ML-r2SCAN gives Sr4Ru3O10 [#87] a B_0 of 165 GPa.
ML-r2SCAN and r2SCAN+rVV10 gives MoO2H2 [Cc] an electronic dielectric constant of 5.35.
ML-HSE06 + SOC predicts that the Ga0.75In0.25N/Al0.8125In0.1875N heterojunction, (0001) orientation, at the in-plane lattice constant of AlN (remark: this method failed a lab check) has a band offset CBM(In0.1875Al0.8125N) − CBM(In0.25Ga0.75N) of 0.95 eV.
ML-r2SCAN predicts that a (0 0 1) slab of KSe [#61] has a surface formation energy of 0.21 J m-2.
ML-r2SCAN gives KMg3Zn3GaCu [#99] a rigidity modulus of 19.3 GPa.
ML-r2SCAN gives CdPt(GaO3)2 [#148] an electron effective mass m* of 0.58 m₀.
ML-r2SCAN gives Zr3MoO8 [P1] a rigidity modulus of 98 GPa.
ML-r2SCAN predicts that Pt at infinite dilution in Sc [#194] has a ΔH_sol (elemental solute reference) of -2.04 eV.
ML-r2SCAN+rVV10 gives bilayer LiNiPO3F(OH) (remark: this method failed a lab check) a work of separation of 0.558 J m-2.
ML-HSE06 predicts that Li3NbO3 [#14] has an estimated band-gap energy of 1.95 eV.
an ML model of an optimally tuned hybrid with spin-orbit coupling predicts that Sr(BrO3)2·H2O [#2] has an estimated band-gap energy of 7.87 eV.
ML-r2SCAN gives the (01-15) surface of CaPoO3 [R3c] a surface formation energy of 0.78 J m-2.